Estimated by a model fitted to DFT

zinc blende Si0.5Ge0.5, Si vacancy neighboring a vanadium-on-Si substitution, ordered mixed crystal by ML-predicted hybrid DFT (HSE06) (remark: shallow levels aren't counted) => trap level Et − Ev (−1/−2) 0.81 eV